Machine-learning estimates, not calculations

* ε-Cu15Si4(110) grown on cubic CoGa(110): ML-r2SCAN+rVV10 interface separation energy 3.01 J m⁻²